Estimates, from a fitted model

Columns: ML-estimated volume per atom [Å³ per atom]; ML-estimated thermal conductivity κ [W/(m K)]
Te₄P₂SeO₂F₁₂ 18.1 0.85
Rh₀.₉₆V₀.₀₄SbO₄ (P4₂/mnm) 11.0 16.9
Gd2Te2S2O13 (P-1) 13.9 1.49
CuH4C5IOCl 14.4 1.52
Ag₈GeS₁.₈O₄.₂ 16.1 0.490
Al₄CaO₆F₂ 11.7 4.03
CaC₆Cl₅ 21 2.21
RbNaZnPO4F 13.9 1.35
mercury calcium osmium oxide (Hg₂CaOsO₆) 13.7 1.90
scandium cobalt boride (Sc₂Co₇B₃) 10.8 12.7
Nd₃Si₀.₆AgGe₀.₄S₇ 22 0.88
La-Tl-Zn compound LaTl₀.₀₃Zn₀.₉₇ 27 12.5
Sr₀.₉₂Ba₀.₀₈H₂I₂O₇ 14.1 0.90
LuCoBC 11.5 24.1
Bi₃Ba₂Si₂O₈F₅ 14.8 1.20
potassium aluminum oxide (K₈Al₂O₇) 18.2 1.70
BiRbI₄O₁₂ 16.5 0.80
terbium phosphide (TbP₅) 20 4.53
CeH₉N₃SCl₄ 13.4 1.39
calcium molybdenum nitride (CaMoN₂) 11.3 25.9
Ce-Sn compound CeSn₂ 27 10.6
Zn₃V₆Al₂Sr₄O₂₅ 12.9 1.55
Ge₀.₉₃Sn₀.₀₇O₂ 11.2 19.3
In₁₀H₈N₂S 18.0 1.95